Calculated results with some random noise added

Ta migration by the vacancy mechanism in HfO2 in P21/c (monoclinic, on Hf's site, paired with a vacancy of Hf, charge -3) was studied in approximate r2SCAN, where its migration energy (along [0 0 1]) equals 3.48 eV.